Estimates for ideal, clean interfaces

According to surrogate r²SCAN+rVV10, a film of PtP2(100) (Pa-3) on LaOBr(001) (P4/nmm) has an ideal work of separation (W_sep) of 0.58 J/m^2. According to surrogate r²SCAN+rVV10, a film of NbSe2(0001) (P6_3/mmc) on TiIr3(100) (Pm-3m) has an ideal work of separation (W_sep) of 2.57 J/m^2. According to surrogate r²SCAN+rVV10, Al(001) in contact with Sr-ended orthorhombic perovskite-structured SrHfO3(101) (remark: this method failed a lab check: a work of adhesion's change between two substrates) has a separation work of 1.08 J/m^2. At the surrogate r²SCAN+rVV10 level, a film of Pd2Si(11-21) (P-62m) on Nb5Ge3(110) (I4/mcm) shows an ideal work of separation (W_sep) of 3.57 J/m^2. At the surrogate r²SCAN+rVV10 level, Fm-3m MgO(100) on F-43m InSb(110) shows an ideal work of separation (W_sep) of 0.27 J/m^2. According to surrogate r²SCAN+rVV10, a film of Pa(110) (I4/mmm) on MnSb(10-10) (P6_3/mmc) has an ideal work of separation (W_sep) of 2.72 J/m^2. According to surrogate r²SCAN+rVV10, Fm-3m ScB12(111) on Pm-3m YMg(100) has an ideal work of separation (W_sep) of 4.46 J/m^2. At the surrogate r²SCAN+rVV10 level, a film of Mo2GaC(10-12) (P6_3/mmc) on ScSb(100) (Fm-3m) shows an ideal work of separation (W_sep) of 1.76 J/m^2. At the surrogate r²SCAN+rVV10 level, a film of Nb3Sn(110) (Pm-3n) on Si2N2O(110) (Cmc2_1) (remark: this method failed a lab check: work of separation) shows an ideal work of separation (W_sep) of 2.73 J/m^2. According to surrogate r²SCAN+rVV10, Fm-3m HfB12(100) on F-43m ZnS(100) (remark: this method failed a lab check: work of separation) has an ideal work of separation (W_sep) of 1.57 J/m^2. According to surrogate r²SCAN+rVV10, a film of Ag(100) (Fm-3m) on SrP(10-10) (P-62m) (remark: this method failed a lab check: work of separation) has an ideal work of separation (W_sep) of 1.38 J/m^2. At the surrogate r²SCAN+rVV10 level, a film of MoSi2(101) (I4/mmm) on NiS(11-20) (R3m) shows an ideal work of separation (W_sep) of 2.26 J/m^2. At the surrogate r²SCAN+rVV10 level, a film of ZrGe(010) (Pnma) on K(100) (Im-3m) shows an ideal work of separation (W_sep) of 0.88 J/m^2. At the surrogate r²SCAN+rVV10 level, a film of Cu3NbSe4(100) (P-43m) on BaTiO3(100) (P4mm) shows an ideal work of separation (W_sep) of 0.94 J/m^2. According to surrogate r²SCAN+rVV10, a film of Cu2SiS3(010) (Cc) on Ba3W2O9(01-12) (R-3c) has an ideal work of separation (W_sep) of 0.86 J/m^2. According to surrogate r²SCAN+rVV10, P-3m1 Co2AlSi2(01-11) on Fm-3m Ba2MgWO6(100) (remark: this method failed a lab check: work of separation) has an ideal work of separation (W_sep) of 1.63 J/m^2.